Estimates from a network trained on simulations for real and hypothetical materials

[ML-r2SCAN+rVV10] Si6H8Cl2N4S2 (space group P21/c): Young's modulus E = 22 GPa
[ML-r²SCAN] Y₂BFe₂ (space group Cmce): Young's modulus E = 91 GPa
[ML-r²SCAN] La4ZnAs3 (space group Pmm2): Young's modulus E = 89 GPa
[ML-r2SCAN+rVV10] BaTm2S4 (space group Pnma): Young's modulus E = 98 GPa
[ML-r²SCAN] Si₂CuMg₃ (space group C2): Young's modulus E = 98 GPa
[ML-r²SCAN] In₆Au₃Ge (space group P6₃/mcm): Young's modulus E = 44 GPa
[ML-r²SCAN] SrPdBSb (space group P4/nmm): Young's modulus E = 77 GPa
[ML-r²SCAN] AuFe₂AlC (space group Cmcm): Young's modulus E = 180 GPa